Estimates, from a fitted model

Each compound, then its ML-estimated Debye temperature [K]
EuOPZn is 312
CMgRh3 is 342
FeGe2Lu2Pd4 is 251
Nb3Ni is 360
CaNi4Pt is 359
Li0.05Zr0.96Ti0.04S3 is 300
Ti5Sn2In is 321
Eu3Pd4Si4 is 241
Re2SiTeY is 253
F5O18P5Sr8 is 425
CaS3Ta is 276
EuFe13 is 397
AlHfPt2 is 231
CaS2Sr is 367
TiFe2Ge2 is 429
Ba2CuTe0.89W0.11O6 is 347
SrCu2As1.25Sb0.75 is 235
Ti3Al0.21Ga0.79 is 438
F6SiZn is 415
Li3B20 is 1200
BeP2Si is 657
Mo0.95Zr0.05B2 [P6/mmm] is 767
LuNiZn is 257
CuNi2O2P2Sr2 is 318
As6F7Mg4 is 353
InPt is 234
F4Mo2Sc is 311
AlN2Ti3 [P6_3/mmc] is 708
OP is 298
ZrGa0.2As1.2Se0.5 is 316
BaCrFeP2 is 355
ScGaAg [P63/mmc] is 324